According to ML-r²SCAN with HSE06 band edges, Ge (111) covered by PtGe (remark: this method failed a lab check) has a ΦBn of 0.72 eV. At the ML-r²SCAN with HSE06 band edges level, diamond (110) covered by VP (remark: this method failed a lab check) shows a ΦBn of 4.24 eV. At the ML-r²SCAN with HSE06 band edges level, N-terminated diamond (100) covered by Ti3Cu4 (remark: this method failed a lab check) shows a ΦBn of 3.53 eV. At the ML-r²SCAN with HSE06 band edges level, Si (100) covered by Ti2Pd3, with Mg segregation (remark: this method failed a lab check) shows a ΦBn of 0.48 eV.